Estimates for ideal, clean interfaces

[estimated r2SCAN+rVV10] Y4C5(110)/Ag3PS4(010) junction (remark: this method failed a lab check: work of separation): ideal work of separation = 1.7 J m-2